* Ca2MnCo2Si3Ru2C (space group C2/m), pair of Ru_Ca and Ca_Ru antisite defects, charge: 0: ML-r2SCAN energy to exchange two nearby atoms 3.8 eV
* In0.1875Ga0.8125P/In0.3125Ga0.6875As0.25P0.75 on GaAs(110): ML-HSE06 + spin-orbit coupling (remark: this method failed a lab check) hole barrier from the first layer into the second -0.1 eV
* C6H6BFO2 (space group P21/c), neutral missing H atom, μ_H at the H-rich limit: ML-r2SCAN defect formation energy 2.2 eV
* C4H8N2O3 (space group P21/c), pair of N_O and O_N antisite defects, charge: 0: ML-r2SCAN+rVV10 energy to exchange two nearby atoms 1.7 eV
* bilayer HfSe3: ML-r2SCAN+rVV10 (remark: this method failed a lab check) work of separation 0.34 J/m²
* Al3Zn3Ga2Rh4 (space group P321): ML-r2SCAN plasma frequency 4.3 eV
* NbNi3Al2(01-12) surface (space group P-3m1): ML-RPBE adsorption energy of O by RPBE -1.7 eV
* SiO2/HfO2 (amorphous, oxide dipole layer with La/Zr = 50/50): ML-r2SCAN (remark: a learned potential made the glass; this method failed a lab check; the HfO2 is largely crystalline) threshold shift -0.40 V
* GeTa2O7 (space group Pnma): ML-r2SCAN+rVV10 hole mass 3 m_e
* monolayer GaTe in contact with Ag(111): ML-r2SCAN+rVV10 with HSE06 band edges (remark: this method failed a lab check) electron barrier 0.4 eV
* Ba3Sr3Mo2Se8O2 (space group P-3): ML-r2SCAN (remark: without LO-TO splitting) top optical phonon 702 cm⁻¹
* TaB in contact with Si(100), with As segregated at the interface: ML-r2SCAN with HSE06 band edges (remark: this method failed a lab check) electron barrier 0.4 eV
* Ge/Al0.25Ga0.75P on GaP(001): ML-HSE06 + spin-orbit coupling (remark: this method failed a lab check) hole barrier from the first layer into the second 1.5 eV
* Mn5SnCl12 (space group C2/m): ML-r2SCAN+U+rVV10 (remark: without LO-TO splitting) top optical phonon 264 cm⁻¹
* LiSbSe2(10-11) surface (space group R-3), from the bulk band edges: ML-r2SCAN ionization potential 5.2 eV
* Rb2Ba3GaTa3O13 (space group Cmcm): ML-r2SCAN+rVV10 hole mass 4 m_e